Estimates, from a fitted model

compound | ML-estimated melting point T_m [kelvins]
Ag6As6SSe18Sn4: 740
GeTi: 1821
SiSnS3: 942
AsNbS: 1608
Cr5Ge3 (P63/mcm): 1457
Ga2Se2.98S0.02: 1278
TmBr3: 1174
Fe5Ge2: 1405
ErZn2: 1346
BrCO: 344
SbV5: 1763
Ru0.57V0.43: 1735
F19La3Rb9Tl: 1092
CFN: 194
Co1.73Pt0.27: 1706
Bi2Cl3N (C2/m): 686